* amorphous SiO2/HfO2 with an oxide layer of 75% La and 25% Ca: ML-DFT (r2SCAN) (remark: a learned potential made the glass; this method failed a lab check; the HfO2 is largely crystalline) Vt shift -0.74 V
* glassy 46.1MgO-41.6SiO2-9Sc2O3-3.4Al2O3 (mol%): ML-DFT (r2SCAN) (remark: a learned potential made the glass) estimated band gap (tail states included) 4.3 eV
* PdSe2 monolayer on an Al (100) electrode: ML-r²SCAN+rVV10 with HSE06 band edges (remark: this method failed a lab check) Schottky barrier Φn 1.1 eV
* half-Heusler ErPtBi: ML-DFT (r2SCAN) E_f -1.2 eV/atom
* rhombohedral Bi2CdS4 (R-3m, rhombohedral): ML-hybrid DFT (HSE06) estimated electronic band gap 1.5 eV
* film of Zn (0001) on RuB2 (110) (ruthenium diboride structure): ML-r²SCAN+rVV10 (remark: this method failed a lab check) work of separation 2.0 J/m^2
* glassy 89TeO2-11TiO2 (mol%): ML-r²SCAN+rVV10 (remark: a learned potential made the glass) Young's modulus (Y) 48 GPa
* junction between InP0.9375As0.0625 and Al0.0625In0.9375P on InP(001): ML-HSE06+SOC (remark: this method failed a lab check) band offset CBM(second layer) − CBM(first layer) 0.1 eV
* HfSn on 3C-SiC(110): ML-DFT (r2SCAN) interface energy E_int 1.6 J/m^2
* film of Mo (110) on Pb-terminated PbTiO3 (100) (tetragonal perovskite structure): ML-r²SCAN+rVV10 (remark: this method failed a lab check) work of separation 1.3 J/m^2
* cubic Ni6Al2N (Fm-3m, cubic): ML-DFT (PBEsol) compression modulus 215 GPa
* junction between Ga0.0625In0.9375Sb and CdTe on InSb(001): ML-HSE06+SOC (remark: this method failed a lab check) band offset VBM(first layer) − VBM(second layer) 0.7 eV
* rhombohedral RbNa6Ti3F19 (R3, rhombohedral): ML-DFT (r2SCAN) estimated electronic band gap 5.3 eV
* monoclinic HgPdTeF (P21/m, monoclinic): ML-DFT (r2SCAN) E_f -0.8 eV/atom
* tetragonal InSn2Cl5 (I4/mcm, tetragonal): ML-r²SCAN+rVV10 electron band mass 0.6 m₀
* tetragonal V3Nb2Ga (P4/mmm, tetragonal), (100) surface: ML-DFT (r2SCAN) WF 3.7 eV